Machine-learning estimates, not calculations

- hexagonal Be(0001) deposited on tetragonal Ga2Te5(100): estimated r²SCAN+rVV10 (remark: this method failed a lab check: work of separation) work of separation 0.4 J/m²
- hexagonal WN(0001) deposited on orthorhombic SiSe2(110): estimated r²SCAN+rVV10 (remark: this method failed a lab check: work of separation) work of separation 1 J/m²
- rhombohedral Sb(0001) deposited on olivine-type BeAl2O4(100): estimated r²SCAN+rVV10 (remark: this method failed a lab check: work of separation) work of separation 0.5 J/m²
- P4/nmm LaOBr(001) on R-3m KErTe2(11-20): estimated r²SCAN+rVV10 work of separation 0.3 J/m²
- cubic Mo3Si(100) deposited on cubic ScPt(110): estimated r²SCAN+rVV10 work of separation 3.4 J/m²
- cubic Mo3Ga(110) deposited on cubic YZn(100): estimated r²SCAN+rVV10 work of separation 3.8 J/m²
- Fd-3m Si(110) on Pnna SnWO4(010): estimated r²SCAN+rVV10 work of separation 1.1 J/m²
- Imm2 Cu2GeTe3(010) on Pm-3m VRh3(110): estimated r²SCAN+rVV10 work of separation 2.6 J/m²
- Fm-3m VN(100) on Fm-3m ScAs(100): estimated r²SCAN+rVV10 work of separation 1.1 J/m²
- bcc Mo(110) deposited on cubic CeO2(111): estimated r²SCAN+rVV10 (remark: this method failed a lab check: work of separation) work of separation 2.5 J/m²
- ferroelectric orthorhombic ZrO2(210) deposited on cubic RbI(110): estimated r²SCAN+rVV10 work of separation 0.6 J/m²
- Ag(111) on Sr-ended SrSnO3(010) (orthorhombic perovskite structure): estimated r²SCAN+rVV10 (remark: this method failed a lab check: a work of adhesion's change between two substrates) work of separation 0.7 J/m²
- SiO2(001) [I-42d] deposited on rhombohedral SrNiF6(10-10): estimated r²SCAN+rVV10 work of separation 1.6 J/m²
- Pnma IrSi(011) on P212121 BaSiO3(001): estimated r²SCAN+rVV10 (remark: this method failed a lab check: work of separation) work of separation 1.5 J/m²
- cubic ZrC(100) deposited on orthorhombic KCuO2(010): estimated r²SCAN+rVV10 (remark: this method failed a lab check: work of separation) work of separation 0.3 J/m²
- marcasite-type CuSe2(010) deposited on cubic PbSe(111): estimated r²SCAN+rVV10 (remark: this method failed a lab check: work of separation) work of separation 0.3 J/m²